compound & functional & grain boundary segregation free energy [eV] \\
\hline
Rh(I) alloy at 700 K & ML-r²SCAN & -1.30 \\